* Rh(001) coating on MgO(110) (rock salt structure): ML-r2SCAN+rVV10 with HSE06 band edges n-type SBH 3.37 eV
* BaNiInO4 [P42/mmc]: ML-r2SCAN+U (remark: without LO-TO splitting) highest optical phonon frequency at Γ 655 cm-1
* Au3GeTe4 [I-42m], (100) face: ML-r2SCAN+rVV10 surface energy σ 0.38 J/m2
* RbBiPo2 [C2]: ML-r2SCAN and r2SCAN+rVV10 static relative permittivity 31.0